Estimates for ideal, clean interfaces

## tetragonal Zr$_3$Ge (100) on top of tetragonal Zr$_3$Te (100)
estimated r2SCAN+rVV10 results
ideal work of separation: 3.34 J m-2

## Cmcm CaTi2O4(010) on Pm-3m MgAu(110)
estimated r2SCAN+rVV10 results
ideal work of separation: 1.69 J m-2

## Pm-3m YbHg(100) on Pnma HfSi(210)
estimated r2SCAN+rVV10 results
ideal work of separation: 2.07 J m-2

## film of Sr (111) on β-gallia-structured Ga$_2$O$_3$ (100)
estimated r2SCAN+rVV10 results
remark: this method failed a lab check: a work of adhesion's change between two substrates
ideal work of separation: 1.35 J m-2

## hexagonal ZrB$_2$ (11$\bar{2}$0) on top of monoclinic La$_2$Si$_2$O$_7$ (001)
estimated r2SCAN+rVV10 results
remark: this method failed a lab check: work of separation
ideal work of separation: 1.62 J m-2

## PbFCl-type BaHCl (101) on top of tetragonal Cu$_2$HgSiTe$_4$ (001)
estimated r2SCAN+rVV10 results
ideal work of separation: 0.58 J m-2

## cubic YB$_6$ (110) on top of cubic GaAs (100)
estimated r2SCAN+rVV10 results
remark: this method failed a lab check: work of separation
ideal work of separation: 1.52 J m-2

## tetragonal Mn$_2$Au (110) on top of tetragonal MoSi$_2$ (001)
estimated r2SCAN+rVV10 results
ideal work of separation: 2.8 J m-2